Task: estimate the ML-r²SCAN+rVV10 result for cubic BAs (110) on top of trigonal MgCl2 (0001) (remark: this method failed a lab check).
Answer: work of separation W_sep 0.18 J m⁻²